The following values are all machine-learning estimates of the named functional's results, rather than calculations or measurements. Some random noise has been added.

Question: For a single F interstitial added to a monovacancy with three Al substituted in its first shell in germanium, what is the trapping energy (energy released when the neutral cluster binds one more neutral interstitial) in ML-predicted HSE06? Answer: 3.3 eV.
Within the ML-predicted r2SCAN approximation, the segregation energy (minimum dopant energy over interface sites minus its energy within the semiconductor) for Cl at an interstitial site at the interface of amorphous Ga2O3 on Si3Ge(001) (remark: an idealized interface; a learned potential made the glass) takes the value -2.6 eV.
When the Mn interstitial and the Sb-on-Cd substitution in adjacent positions in the CdTe lattice is treated with ML-predicted HSE06, the association energy (energy released on pairing, with all species neutral) is about 1.6 eV.
Here the relaxed work of separation (impurity left on the energetically preferred surface) for Os(0001) deposited over a sheet density of 9.0e14 S atoms per cm² on ε-TaN-type TaN(10-11) (remark: not checked against measurements) is given by ML-predicted r2SCAN as 1.07 J/m2.
Here the complex binding energy (sum of the two neutral formation energies minus that of the neutral pair) for an interstitial Cl atom and the Zn_Si substitutional defect side by side in Si (Fd-3m) is given by ML-predicted HSE06 as 1.35 eV.
